These calculated values have been blurred a little, so none is exact

ferroelectric orthorhombic HfO2, V_O defect next to F occupying one O site / approximate HSE06 / complex binding energy for total charge +1 0.14 eV